Se61As21Ge18 glass by ML-r2SCAN+D3 (remark: a learned potential made the glass) => energy of formation -0.1 eV/atom
Fd-3m TiW(100) [bcc (100)]/P4/nmm LaOCl(001) interface by ML-r2SCAN+rVV10 with HSE06 band edges (remark: this method failed a lab check) => E_c − E_F at the interface 1.0 eV
LiTiVPO7 in P21/c by ML-r2SCAN+U => estimated electronic band gap 1.2 eV
CuAlP2S6 in #4 by ML-HSE06 hybrid DFT => estimated electronic band gap 3.2 eV
LiYSe4(001) slab in #125 by ML-r2SCAN+rVV10 => E_vac − E_VBM 3.1 eV
amorphous Si57Mg29La14 oxide by an ML model of a learned potential => ρ_mass 3.2 g/cm3
amorphous Zr54Ca39Ge7 oxide by ML-r2SCAN+rVV10 (remark: a learned potential made the glass) => elastic modulus 104 GPa
Co(10-10)/SnSe monolayer contact by ML-r2SCAN+rVV10 with HSE06 band edges (remark: this method failed a lab check) => E_c − E_F at the interface 0.5 eV